- LiBeN (P21/c), O on N's site: ML-r2SCAN with HSE06 band edges (remark: further charges may be stable) transition level above valence band (0/-1) 3.73 eV